A fitted model's guesses (not first-principles results).

| formula | symmetry | method | remark | result |
|---|---|---|---|---|
| Ba6Sn2Pb | P21/m | ML-DFT (r2SCAN) | - | estimated band gap 0.00 eV |
| a-Er₀.₇La₀.₃O₀.₉₁N₀.₃₉ on GaN | - | ML-r2SCAN with hybrid band edges | a learned potential made the glass; this method failed a lab check; 4f levels left out | electron barrier 0.84 eV |
| AsFeTi₂Zr₂ | No. 6 | ML-PBEsol with spin–orbit coupling | - | phonon-limited resistivity at 300 K 119 μΩ cm |
| F₄La₇N₃Si₃ | No. 82 | ML-DFT (r2SCAN) | - | shear modulus 39.3 GPa |